ML-r²SCAN+rVV10 predicts that P2Te3 (P-31m) has a resistivity times mean free path along worst axis of 175 ×10⁻¹⁶ Ω m².
ML-DFT (r2SCAN) predicts that Au₆AlSi (C2/c) has a resistivity times mean free path along worst axis of 18.8 ×10⁻¹⁶ Ω m².
ML-DFT (r2SCAN) predicts that Nb2PdS4 (C2/m) has a resistivity times mean free path along worst axis of 58 ×10⁻¹⁶ Ω m².
ML-DFT (r2SCAN) predicts that Zr₂Ta₃Fe (R3̄m) has a resistivity times mean free path along worst axis of 19.9 ×10⁻¹⁶ Ω m².
ML-DFT (r2SCAN) gives Ga₃Pd₄As₄ (Pm) a resistivity times mean free path along worst axis of 40.0 ×10⁻¹⁶ Ω m².
ML-DFT (r2SCAN) gives CoNi₈Ir₄ (C2/m) a resistivity times mean free path along worst axis of 12.5 ×10⁻¹⁶ Ω m².
ML-DFT (r2SCAN) predicts that Cr₆Pd₅Au (Immm) has a resistivity times mean free path along worst axis of 16.2 ×10⁻¹⁶ Ω m².
ML-DFT (r2SCAN) predicts that Sc4Au3Ge (R-3m) has a resistivity times mean free path along worst axis of 17.1 ×10⁻¹⁶ Ω m².
ML-DFT (r2SCAN) predicts that MgFe₂Rh₄Cu (P4/mmm) has a resistivity times mean free path along worst axis of 16.2 ×10⁻¹⁶ Ω m².
ML-DFT (r2SCAN) gives MgZr₂Cu₃ (P3̄m1) a resistivity times mean free path along worst axis of 23.1 ×10⁻¹⁶ Ω m².
ML-DFT (r2SCAN) predicts that MgMnFe₂C (P4/mmm) has a resistivity times mean free path along worst axis of 29.4 ×10⁻¹⁶ Ω m².
ML-DFT (r2SCAN) predicts that Hf2Mg10MnGa4Rh5 (P-4m2) has a resistivity times mean free path along worst axis of 47.6 ×10⁻¹⁶ Ω m².
ML-DFT (r2SCAN) predicts that Ag₅Al₂ (C2/c) has a resistivity times mean free path along worst axis of 13.3 ×10⁻¹⁶ Ω m².
ML-DFT (r2SCAN) predicts that Sc₂SnGa₃ (Cm) has a resistivity times mean free path along worst axis of 21.4 ×10⁻¹⁶ Ω m².
ML-DFT (r2SCAN) predicts that Hf₂₄Zn₇GaIr₄Rh₂₈ (P4/mmm) has a resistivity times mean free path along worst axis of 63 ×10⁻¹⁶ Ω m².
ML-DFT (r2SCAN) predicts that TiAuSb (P6₃/mmc) has a resistivity times mean free path along worst axis of 42.4 ×10⁻¹⁶ Ω m².
ML-DFT (r2SCAN) gives Pd2RhO4 (Cmmm) a resistivity times mean free path along worst axis of 78 ×10⁻¹⁶ Ω m².
ML-DFT (r2SCAN) gives La₄Mg₉Al₁₂Pd₈ (Cmmm) a resistivity times mean free path along worst axis of 42.2 ×10⁻¹⁶ Ω m².
ML-DFT (r2SCAN) predicts that La₂PtAu₃Zn₄ (Pmmn) has a resistivity times mean free path along worst axis of 29.2 ×10⁻¹⁶ Ω m².
ML-DFT (r2SCAN) gives La₄FeIr₈Rh₃ (I4̄m2) a resistivity times mean free path along worst axis of 38.7 ×10⁻¹⁶ Ω m².
ML-r²SCAN+rVV10 gives Sc6Bi3AsSe2 (C2/m) a resistivity times mean free path along worst axis of 28.8 ×10⁻¹⁶ Ω m².
ML-DFT (r2SCAN) gives MgSn₂As₂ (Fdd2) a resistivity times mean free path along worst axis of 417 ×10⁻¹⁶ Ω m².
ML-DFT (r2SCAN) predicts that PtAu₂Sn₄ (C2/m) has a resistivity times mean free path along worst axis of 20.5 ×10⁻¹⁶ Ω m².
ML-DFT (r2SCAN) predicts that Ta₂Zn₃Hg (R3̄m) has a resistivity times mean free path along worst axis of 19.3 ×10⁻¹⁶ Ω m².
ML-DFT (r2SCAN) gives Co₃Pd₄Ag (Pmmm) a resistivity times mean free path along worst axis of 12.8 ×10⁻¹⁶ Ω m².
ML-DFT (r2SCAN) predicts that Li₂Cr₃Ge (P6₃/mmc) has a resistivity times mean free path along worst axis of 54 ×10⁻¹⁶ Ω m².
ML-DFT (r2SCAN) gives Ba₂NiGe₃Ga₄ (P4̄m2) a resistivity times mean free path along worst axis of 87 ×10⁻¹⁶ Ω m².
ML-DFT (r2SCAN) gives Sr5Ga10Ag9Au6 (I4/mmm) a resistivity times mean free path along worst axis of 30.5 ×10⁻¹⁶ Ω m².
ML-DFT (r2SCAN) gives Sc₃NiZr (Cmcm) a resistivity times mean free path along worst axis of 35.3 ×10⁻¹⁶ Ω m².
ML-DFT (r2SCAN) gives HfZr₂Ir₂PdAl₃ (Amm2) a resistivity times mean free path along worst axis of 65 ×10⁻¹⁶ Ω m².
ML-DFT (r2SCAN) gives Y₂Rh₄Zn₃ (C2/m) a resistivity times mean free path along worst axis of 26.3 ×10⁻¹⁶ Ω m².
ML-DFT (r2SCAN) predicts that Hf3NiPt2 (Cmmm) has a resistivity times mean free path along worst axis of 13.3 ×10⁻¹⁶ Ω m².